Machine-learning estimates (not first-principles results)

ML-r²SCAN run on thallium strontium indium oxide TlSr3In2O3 (Pmma) finished: shear modulus = 32.1 GPa
ML-r2SCAN with hybrid band edges run on Al0.5Hf0.5O1.27N0.32 gate dielectric on Ga2AsSb (remark: a learned potential made the glass; this method failed a lab check) finished: electron barrier = 2.29 eV
ML-r²SCAN run on thulium hafnium nitride TmHfN2 (P4/mmm) finished: phonon-limited resistivity at 300 K = 11.8 μΩ cm
ML-r²SCAN run on barium holmium magnesium oxide BaHo2MgO5 (P-4m2), (001) facet, from the bulk band edges (remark: 4f levels left out) finished: ionization energy = 3.21 eV
ML-r²SCAN run on yttrium silicide Y10Si17 (Imm2), (100) facet finished: work function = 3.87 eV
ML-r2SCAN+rVV10 with HSE06 band edges run on monolayer SnO on Au(100) (remark: this method failed a lab check) finished: electron barrier = 1.57 eV
ML-r²SCAN run on KInC2O6 (P-1), pair of C_K and K_C antisite defects, charge: 0 finished: energy to exchange two nearby atoms = 6.01 eV
ML-HSE06 on a learned potential's paths run on strontium calcium ruthenium oxide SrCaRu2O8 (P-3m1), ruthenium vacancy diffusion, ion charge: 2, path: the easiest finished: migration barrier = 1.54 eV